Neural-network predictions for known or invented materials

crystal & space group & case & theory & min(E$_{T}$ − E$_{V}$, E$_{C}$ − E$_{T}$) for the deepest defect level [eV] \\
\hline
HfOSe & P2$_{1}$3, No. 198 & As substitutional on Se (As$_{Se}$) & ML-r²SCAN, against HSE06's band edges & 1.0 \\